Bi2 S5 Sr2 (Pnma, No. 62) / ML-HSE06 / ε∞ 7.18
Br3 Hg1 Na1 (Cmc21, No. 36) / ML-HSE06, on the structure from r2SCAN+rVV10 / HSE06 electronic dielectric constant 3.53
Ag1 F6 P1 (R-3, No. 148) / ML-r2SCAN / ε∞ 2.12
SnV2O7 (C2) / ML-r2SCAN / high-frequency dielectric constant ε∞ (r2SCAN) 3.78